Learned estimates of DFT results for known or invented materials (not first-principles results).

Sb-doped hcp-Co at 900 K | ML-r²SCAN | free energy of solute segregation to grain boundaries -0.58 eV